Machine-learning estimates, not calculations

Formula; Space group; Case; Theory; Remark; Result
diamond cubic Si; -; Co at an interstitial site and Te on the Si sublattice side by side; ML-estimated HSE06; -; stabilization energy of the pair in Te_Si(+2) + Co_i(+1) → Te_Si–Co_i(+3) -0.83 eV
wurtzite GaN; P63mc; O atom at an interstitial site beside La replacing a Ga atom; ML-estimated HSE06; shallow levels aren't counted; thermodynamic +2/+1 level above the valence band 0.1 eV
4H-SiC; -; vacancy left by a missing C atom adjacent to the Mn interstitial; surrogate HSE06; -; energy lowering upon pairing, v_C(+2) + Mn_i(+1) → v_C–Mn_i(+3) 1.02 eV
β-Ga2O3; -; Fe at a Ga site beside As on the Ga site; ML-HSE06; -; complex binding energy for total charge 0 0.03 eV
HfO2; Pca21; Sr on Hf's site next to interstitial F; ML-predicted HSE06; -; neutral binding energy 1.5 eV
A-type La2O3; -; Ba on La's site next to C on O's site; estimated HSE06; shallow levels aren't counted; CBM-referenced depth of ε(-2/-3) 1.32 eV
wurtzite ZnO; -; 1NN complex of one C atom in an interstitial position with Mg at a site normally held by Zn; surrogate HSE06; shallow levels aren't counted; E_C − ε(+1/0) 0.73 eV
beta-Si3N4; -; complex of zirconium replacing a silicon atom and a hydrogen interstitial; estimated HSE06; shallow levels aren't counted; location of ε(-1/-2) above the valence band edge 5.16 eV
monoclinic ZrO2; -; I in place of one O atom beside a Ca_Zr substitution; ML-estimated HSE06; shallow levels aren't counted; position of the +1/-1 level above the VBM 1.49 eV
bulk 2H-WSe2; -; substitutional Te on the Se site directly beside Cl on the Se sublattice; ML-predicted HSE06; -; binding energy of the pair in charge state +1 0.07 eV
c-In2O3; -; first-neighbour pair formed by the Mg-on-In substitution and an extra O atom between lattice sites; estimated HSE06; -; binding energy (positive if they attract) (Mg_In(-1) + O_i(0) → Mg_In–O_i(-1)) 0.45 eV
wurtzite AlN; P63mc; first-neighbour pair formed by an empty N lattice site and As on the N sublattice; ML-estimated HSE06; -; binding energy for As_N(0) + v_N(+1) → As_N–v_N(+1) 0.6 eV
α-Al2O3; -; Fe substituting for Al paired with interstitial C; ML-estimated HSE06; -; Fermi-level-dependent binding energy at the valence band's top -1.52 eV
CaF2; Fm-3m; Zr migration by the vacancy mechanism, fluorite-type, on Ca's site, paired with a vacancy of Ca, charge 0; estimated r2SCAN; -; migration barrier 2.95 eV
zinc-blende ZnS; F-43m; Be_Zn substitution next to a missing S atom; ML-predicted HSE06; shallow levels aren't counted; E(+2/0) − E_VBM 1.73 eV
Sc2O3; Ia-3; vacancy-mediated Te diffusion, bixbyite, on O's site, paired with a vacancy of O, charge -2; ML-estimated r2SCAN; -; hopping barrier for long-range diffusion 3.35 eV
In0.5Ga0.5As, with In and Ga in alternate (001) planes (the real alloy is mostly random); -; B on the In sublattice and W on the In sublattice side by side; ML-HSE06; shallow levels aren't counted; +3/+2 transition level relative to the CBM (downward) 0.57 eV
HfSiO4; I41/amd; O vacancy as a nearest neighbour of the Ge_Si substitutional defect; ML-predicted HSE06; -; binding energy (positive if they attract) (Ge_Si(0) + v_O(+2) → Ge_Si–v_O(+2)) 0.4 eV
germanium; -; complex of one K atom in place of a host Ge atom and Si occupying one Ge site at nearest-neighbour separation; estimated HSE06; shallow levels aren't counted; +1/0 ionization level above the VBM 0.21 eV